Values estimated by a neural network for known or invented materials

Cu9Al27S17PSe18 (space group Pmm2), (110) surface; ML-DFT-r2SCAN; ionization potential (IP) 5.0 eV
K4Ga2O3(O2)2 (space group P-1), (001) facet; ML-DFT-r2SCAN; ionization potential (IP) 3.9 eV
La14Hf6Ti6O45 (space group C2/m), (001) facet; ML-DFT-r2SCAN; ionization potential (IP) 5.7 eV
Ba2CaSi2O7 (space group P-421m), (101) surface; ML-DFT-r2SCAN; ionization potential (IP) 4.9 eV